# Surrogate-model predictions (not first-principles results)

At the ML-r²SCANh level, S5TaTiTl (Pnma) (remark: without LO-TO splitting) shows a top zone-centre optical mode of 453 1/cm.

At the ML-DFT (r2SCAN) level, ScSi (Cmcm) (remark: without LO-TO splitting) shows a top zone-centre optical mode of 393 1/cm.

According to ML-DFT (r2SCAN), BrFSn (Pna21) (remark: without LO-TO splitting) has a top zone-centre optical mode of 351 1/cm.

At the ML-r²SCANh level, AlLaNO5SrTa (Imm2) (remark: without LO-TO splitting) shows a top zone-centre optical mode of 909 1/cm.

According to ML-DFT (r2SCAN), Ag2Ba2Cs2F17Ga3 (R-3) (remark: without LO-TO splitting) has a top zone-centre optical mode of 542 1/cm.

At the ML-DFT (r2SCAN) level, Ge2N2O (C2/m) (remark: without LO-TO splitting) shows a top zone-centre optical mode of 909 1/cm.

According to ML-HSEsol, As16Be8GeSn7 (I-4) (remark: without LO-TO splitting) has a top zone-centre optical mode of 556 1/cm.

According to ML-DFT (r2SCAN), LiS2Sb (C2/c) (remark: without LO-TO splitting) has a top zone-centre optical mode of 310 1/cm.

At the ML-r²SCAN+rVV10 level, BBrF2SSc2Si (P-1) (remark: without LO-TO splitting) shows a top zone-centre optical mode of 841 1/cm.

At the ML-DFT (r2SCAN) level, La4Ga2O (I4/mmm) (remark: without LO-TO splitting) shows a top zone-centre optical mode of 311 1/cm.

According to ML-r²SCANh, Ag3VSeS3 (R3m) (remark: without LO-TO splitting) has a top zone-centre optical mode of 417 1/cm.

According to ML-DFT (r2SCAN), BaCu2O3 (Cmmm) (remark: without LO-TO splitting) has a top zone-centre optical mode of 580 1/cm.

According to ML-r²SCAN+U, CrO12Sr4Ti3 (Cmmm) (remark: without LO-TO splitting) has a top zone-centre optical mode of 839 1/cm.

At the ML-DFT (r2SCAN) level, Ac3AuF2N4Si (P1) (remark: without LO-TO splitting) shows a top zone-centre optical mode of 875 1/cm.

At the ML-r²SCAN+rVV10 level, Ga2HgSe4 (I-4) (remark: without LO-TO splitting) shows a top zone-centre optical mode of 256 1/cm.

At the ML-r²SCAN+U level, Mn3O8Pt (P63mc) (remark: without LO-TO splitting) shows a top zone-centre optical mode of 714 1/cm.

According to ML-r²SCAN+U, TaV2O4 (P21/c) (remark: without LO-TO splitting) has a top zone-centre optical mode of 681 1/cm.

According to ML-DFT (r2SCAN), Na2Mg2RuH8 (Pbam) (remark: without LO-TO splitting) has a top zone-centre optical mode of 1942 1/cm.

At the ML-DFT (r2SCAN) level, MnNbO4Sn (R3m) (remark: without LO-TO splitting) shows a top zone-centre optical mode of 722 1/cm.

At the ML-DFT (r2SCAN) level, Ac2LiO14Sb4Ta (C2/m) (remark: without LO-TO splitting) shows a top zone-centre optical mode of 789 1/cm.

According to ML-r²SCAN+rVV10, Fe2S4Sr (I422) (remark: without LO-TO splitting) has a top zone-centre optical mode of 406 1/cm.

According to ML-DFT (r2SCAN), B6Ba7O18Si (Cm) (remark: without LO-TO splitting) has a top zone-centre optical mode of 1373 1/cm.

According to ML-DFT (r2SCAN), Ca8La4Ga9 (P4/mmm) (remark: without LO-TO splitting) has a top zone-centre optical mode of 208 1/cm.

At the ML-r²SCAN+U level, AgCoF6Ni (C2/c) (remark: without LO-TO splitting) shows a top zone-centre optical mode of 500 1/cm.

According to ML-DFT (r2SCAN), ClK4MnO15V5 (P4) (remark: without LO-TO splitting) has a top zone-centre optical mode of 1021 1/cm.

According to ML-r²SCAN+U, CrGaO6Ti (P42nm) (remark: without LO-TO splitting) has a top zone-centre optical mode of 785 1/cm.

At the ML-r²SCAN+rVV10 level, SeSr4Te3 (Cmmm) (remark: without LO-TO splitting) shows a top zone-centre optical mode of 156 1/cm.

At the ML-DFT (r2SCAN) level, Na2NpO12PbRa4 (P-1) (remark: without LO-TO splitting) shows a top zone-centre optical mode of 721 1/cm.

According to ML-r²SCAN+U, AuCrF6 (R-3) (remark: without LO-TO splitting) has a top zone-centre optical mode of 541 1/cm.

At the ML-HSEsol level, Cu3S4Ta (P21212) (remark: without LO-TO splitting) shows a top zone-centre optical mode of 466 1/cm.

According to ML-DFT (r2SCAN), CaPb3S4 (R-3m) (remark: without LO-TO splitting) has a top zone-centre optical mode of 259 1/cm.

At the ML-DFT (r2SCAN) level, B10Ba2Nb3 (P63mc) (remark: without LO-TO splitting) shows a top zone-centre optical mode of 862 1/cm.